Estimates, from a fitted model

For each compound: ML-estimated formation energy [eV atom⁻¹]; ML-estimated Young's modulus [GPa]; ML-estimated melting temperature T_m [kelvin]
MgSiF$_{6}$, -3.67 83 916
Rb$_{3}$FeF$_{6}$, -2.89 38.7 1033
LiCeF$_{4}$, -4.02 90 1301
hexagonal NaZnCl$_{3}$ (space group No. 194), -1.70 20.4 574
Sr$_{12}$Ca$_{3}$ZnSe$_{16}$, -2.20 69 1851
Fe$_{7}$Sb, 0.00 159 1417
O6SnTi2, -2.82 284 1929
AlF, -2.57 96 994
Cs$_{2}$TbO$_{3}$, -2.50 52 1417
ZrPtO$_{4}$, -2.18 233 2032
MgSn2Cu (space group Cmcm), -0.14 69 740
Eu$_{4}$OP$_{2}$, -1.87 83 1728
K$_{6}$Rb$_{3}$Na$_{2}$Er$_{5}$Cl$_{26}$, -2.44 24.0 927
Zr$_{0.94}$H$_{0.06}$N$_{0.86}$, -1.87 392 3167
La$_{3}$Ag$_{2}$, -0.25 31.7 1006
Lu$_{2}$H$_{2}$SO$_{3}$, -2.55 111 1460